Crystal & Theory & Valence offset (film less substrate) [eV] \\
\hline
rubidium chloride (100)/lanthanum copper oxysulfide (102) stack & ML-r2SCAN+rVV10 with HSE06 band edges & -3.58 \\
F-43m BeS(110) on R-3m CaCN2(01-12) & ML-r2SCAN+rVV10 with HSE06 band edges & 0.63 \\
RbLuSe2(11-20)/hafnium triselenide (001) stack & ML-r2SCAN+rVV10 with HSE06 band edges & 0.49 \\
magnesium iodide (0001)/argon(100) stack & ML-r2SCAN+rVV10 with HSE06 band edges & 4.36 \\
cubic cadmium sulfide (110)/magnesium antimonide (10-11) stack & ML-r2SCAN+rVV10 with HSE06 band edges & -1.83 \\
Ba2HfS4(001)/aluminum fluoride (01-12) stack & ML-r2SCAN+rVV10 with HSE06 band edges & 5.64 \\
hexaindium heptasulfide (100)/gallium arsenide (110) stack & ML-r2SCAN+rVV10 with HSE06 band edges & 0.16 \\
Ca4Bi2O(001)/tricalcium tungstate (001) stack & ML-r2SCAN+rVV10 with HSE06 band edges & 4.44 \\